Output of a DFT surrogate for real and hypothetical materials.

## a-Si:H (18 at.% H, mass density 2.286 g cm⁻³)
ML-r²SCAN+rVV10 results
remark: a learned potential made the glass
Young's modulus: 103 GPa

## amorphous Hf70W30 oxide
ML-r²SCAN+rVV10 results
remark: a learned potential made the glass
Young's modulus: 94 GPa

## amorphous Se64Mg36 oxide
ML-r²SCAN+rVV10 results
remark: a learned potential made the glass
Young's modulus: 49 GPa

## a-Si-Ni (16 at.% Ni, balance Si)
ML-DFT-r2SCAN results
remark: a learned potential made the glass; the modulus is about 15% above a fully relaxed glass's
Young's modulus: 104 GPa

## amorphous Fe65B17La18
ML-DFT-r2SCAN results
remark: a learned potential made the glass; the modulus is about 15% above a fully relaxed glass's
Young's modulus: 82 GPa

## a-TeSiON (28.5 at.% Te, 10 at.% Si, 30.8 at.% O and 30.8 at.% N)
ML-r²SCAN+rVV10 results
remark: a learned potential made the glass
Young's modulus: 53 GPa

## amorphous Si70K18Mg7Ge5 oxide
ML-r²SCAN+rVV10 results
remark: a learned potential made the glass
Young's modulus: 50 GPa

## a-HfAlON (29.5 at.% Hf, 9.8 at.% Al, 34.6 at.% O and 26.1 at.% N)
ML-r²SCAN+rVV10 results
remark: a learned potential made the glass
Young's modulus: 167 GPa

## amorphous B75Y25 oxide
ML-r²SCAN+rVV10 results
remark: a learned potential made the glass
Young's modulus: 70 GPa

## amorphous Ni84Ti11B5
ML-DFT-r2SCAN results
remark: a learned potential made the glass; the modulus is about 15% above a fully relaxed glass's
Young's modulus: 128 GPa

## a-CaSiAlON (19.6 at.% Ca, 15.6 at.% Si, 9.3 at.% Al, 37.2 at.% O and 18.3 at.% N)
ML-r²SCAN+rVV10 results
remark: a learned potential made the glass
Young's modulus: 105 GPa

## a-Sb-Se-Te (40 at.% Se and 15 at.% Te, balance Sb)
ML-r²SCAN+rVV10 results
remark: a learned potential made the glass
Young's modulus: 20 GPa